Surrogate-model predictions

When tetragonal TiAl(101) covered by cubic YB₆(111) is calculated with estimated r²SCAN+rVV10, the ideal work of separation is 3.89 J m⁻².

We ran estimated r²SCAN+rVV10 on orthorhombic PtSi(101) covered by orthorhombic Ti₆Ge₅(010) and found that its ideal work of separation is 3.06 J m⁻².

We ran estimated r²SCAN+rVV10 on orthorhombic KAuO₂(001) covered by tetragonal NbAs(103) (remark: this method failed a lab check: work of separation) and found that its ideal work of separation is 0.37 J m⁻².

We ran estimated r²SCAN+rVV10 on tetragonal CuGaSe₂(110) covered by tetragonal MoSi₂(110) (remark: this method failed a lab check: work of separation) and found that its ideal work of separation is 1.29 J m⁻².

We ran estimated r²SCAN+rVV10 on fcc Ag(111) covered by CsCl-type ThTe(110) and found that its ideal work of separation is 1.63 J m⁻².

When tetragonal LaCuOS(001) covered by tetragonal Ni₃P(100) is calculated with estimated r²SCAN+rVV10 (remark: this method failed a lab check: work of separation), the ideal work of separation is 2.2 J m⁻².

When tetragonal Mn₂Au(001) covered by cementite-type Cr₃C(001) is calculated with estimated r²SCAN+rVV10, the ideal work of separation is 4.68 J m⁻².

When tetragonal PrOI(001) covered by rock-salt NaI(100) is calculated with estimated r²SCAN+rVV10, the ideal work of separation is 0.16 J m⁻².

We ran estimated r²SCAN+rVV10 on ZrSi2-type HfGe₂(021) covered by trigonal Sb₂Te(0001) and found that its ideal work of separation is 0.67 J m⁻².

We ran estimated r²SCAN+rVV10 on cubic ThN(111) covered by orthorhombic Ru₅Si₃(100) and found that its ideal work of separation is 4.46 J m⁻².

When L12 VIr₃(111) covered by hexagonal Re(0001) is calculated with estimated r²SCAN+rVV10, the ideal work of separation is 6.38 J m⁻².

We ran estimated r²SCAN+rVV10 on cubic MgAl₂O₄(110) covered by pyrite-type PtAs₂(110) and found that its ideal work of separation is 1.15 J m⁻².

When Pm-3m HfIr3(111) on Fm-3m Co(111) is calculated with estimated r²SCAN+rVV10, the ideal work of separation is 4.49 J m⁻².

When C2/c LaNbO4(110) on C2/m As2Te3(100) is calculated with estimated r²SCAN+rVV10, the ideal work of separation is 0.27 J m⁻².

When chalcopyrite CuBS₂(103) covered by tetragonal Ta₂B(101) is calculated with estimated r²SCAN+rVV10 (remark: this method failed a lab check: work of separation), the ideal work of separation is 3.15 J m⁻².

When P-6m2 LiPd(0001) on Fm-3m CaS(100) is calculated with estimated r²SCAN+rVV10 (remark: this method failed a lab check: work of separation), the ideal work of separation is 0.92 J m⁻².

When CsCl-type NdHg(110) covered by hexagonal Nb₄AlC₃(0001) is calculated with estimated r²SCAN+rVV10, the ideal work of separation is 2.75 J m⁻².

We ran estimated r²SCAN+rVV10 on P-3m1 PtSe2(0001) on Pm-3n Nb3Pt(111) and found that its ideal work of separation is 2.7 J m⁻².

We ran estimated r²SCAN+rVV10 on CsCl-type PrCd(100) covered by orthorhombic Y₄C₅(010) and found that its ideal work of separation is 2.35 J m⁻².

We ran estimated r²SCAN+rVV10 on cubic GaAs(110) covered by pyrite-type CuS₂(110) (remark: this method failed a lab check: work of separation) and found that its ideal work of separation is 0.87 J m⁻².

When trigonal La₂O₃(0001) covered by hexagonal ZnS(0001)A [4H polytype] is calculated with estimated r²SCAN+rVV10, the ideal work of separation is 1.07 J m⁻².

We ran estimated r²SCAN+rVV10 on bcc K(100) covered by cubic HfRu(100) and found that its ideal work of separation is 1.25 J m⁻².

When InSe(0001) (P-6m2) covered by hexagonal Nb₅N₆(0001) is calculated with estimated r²SCAN+rVV10 (remark: this method failed a lab check: work of separation), the ideal work of separation is 1.26 J m⁻².

We ran estimated r²SCAN+rVV10 on orthorhombic antiperovskite Sr₃SiO(100) covered by cubic KTaO₃(110) and found that its ideal work of separation is 1.13 J m⁻².